Estimated by a model fitted to DFT

According to estimated r2SCAN+rVV10, a film of Ni3Ge (110) on GaAsO4 (01-12) (remark: this method failed a lab check: work of separation) has a work of separation of 1.6 J/m².
At the estimated r2SCAN+rVV10 level, a film of RhSi (100) on ScAlN2 (010) [wurtzite (10-10)] (remark: this method failed a lab check: work of separation) shows a work of separation of 2.2 J/m².
At the estimated r2SCAN+rVV10 level, a film of VIr3 (111) on Sr2NBr (0001) (remark: this method failed a lab check: work of separation) shows a work of separation of 0.4 J/m².
According to estimated r2SCAN+rVV10, a film of NiS (10-11) on BaNb7O9 (001) has a work of separation of 1.2 J/m².
At the estimated r2SCAN+rVV10 level, P42/mnm CoGa3(100) on Fm-3m ThN(111) shows a work of separation of 3 J/m².
At the estimated r2SCAN+rVV10 level, I4/mcm Hf2Si(211) on R-3m RbYS2(0001) (remark: this method failed a lab check: work of separation) shows a work of separation of 0.3 J/m².
At the estimated r2SCAN+rVV10 level, a film of PrOI (001) on BP (100) shows a work of separation of 0.2 J/m².
At the estimated r2SCAN+rVV10 level, Fm-3m PbSe(100) on P4/nmm NdOCl(001) shows a work of separation of 0.3 J/m².
At the estimated r2SCAN+rVV10 level, I-42m Cu2CdSiTe4(103) on C2/m AlNbO4(001) shows a work of separation of 0.3 J/m².
According to estimated r2SCAN+rVV10, a film of cubic GaN (111)A on tetragonal HfO2 (101) has a work of separation of 2.2 J/m².
At the estimated r2SCAN+rVV10 level, a film of Al (111) on NbP (103) shows a work of separation of 2.1 J/m².
At the estimated r2SCAN+rVV10 level, a film of MoN (10-10) on InGaN2 (100) [wurtzite (11-20)] (remark: this method failed a lab check: work of separation) shows a work of separation of 2.5 J/m².
At the estimated r2SCAN+rVV10 level, Cmcm ZrSi2(001) on P-4m2 Si3Ge(112) [diamond structure (110)] (remark: this method failed a lab check: work of separation) shows a work of separation of 2 J/m².
According to estimated r2SCAN+rVV10, a film of YPt2 (110) on CoS2 (100) has a work of separation of 2.3 J/m².
At the estimated r2SCAN+rVV10 level, a film of Au (110) on rhombohedral InSe (0001) (remark: this method failed a lab check: work of separation) shows a work of separation of 0.6 J/m².
At the estimated r2SCAN+rVV10 level, a film of Hf3Si2 (100) on tetragonal MoO2 (100) shows a work of separation of 3 J/m².
At the estimated r2SCAN+rVV10 level, P-3m1 TiTe2(0001) on Pm-3m YMg(110) shows a work of separation of 1.6 J/m².
At the estimated r2SCAN+rVV10 level, a film of Ti2O (01-11) on HfGeTe4 (010) (remark: this method failed a lab check: work of separation) shows a work of separation of 1.3 J/m².
At the estimated r2SCAN+rVV10 level, Fm-3m Rb2PtCl6(110) on R32 Ga7Te10(01-12) shows a work of separation of 0.4 J/m².
According to estimated r2SCAN+rVV10, R-3m Y2C(0001) on P63/mmc PdTe(0001) has a work of separation of 3.2 J/m².
According to estimated r2SCAN+rVV10, a film of Pt2Si3 (10-10) on V (100) has a work of separation of 4.2 J/m².
At the estimated r2SCAN+rVV10 level, CuZn(110) on Ti-ended CaTiO3(010) (orthorhombic perovskite structure) (remark: this method failed a lab check: a work of adhesion's change between two substrates) shows a work of separation of 0.9 J/m².
According to estimated r2SCAN+rVV10, Pm-3m TiIr3(110) on Pm-3m HoTl(110) has a work of separation of 4.4 J/m².
According to estimated r2SCAN+rVV10, I-4 Ni3P(110) on Pm-3m Na3OCl(110) (remark: this method failed a lab check: work of separation) has a work of separation of 0.9 J/m².